Predictions of a model fitted to DFT for real and hypothetical materials (not calculations).

ML-r²SCAN shifted to the HSE06 gap run on SrCdPbCBr2O4 (space group P-1, No. 2) finished: zero-frequency electronic refractive index = 1.93
ML-r²SCAN+rVV10 run on Y6SbS5 (space group C2/m, No. 12) finished: colour parameter L* = 64.6
ML-r²SCAN run on Ca2AgMg5 (space group I-42m, No. 121) finished: longitudinal wave velocity = 4.66 km/s
ML-r²SCAN+rVV10 run on Au(111) on Si-ended Mo3Si(110) (A15 structure) (remark: this method failed a lab check) finished: work of adhesion W_ad (at most 2γ_metal) = 2.42 J/m²